compound, space group, functional, "absorption cross section per particle volume (C_abs/V) for a small sphere immersed in water, 400 to 700 nm [μm²/μm³]"
CaNdIr2Zn, Imm2, ML-DFT-r2SCAN, 15.3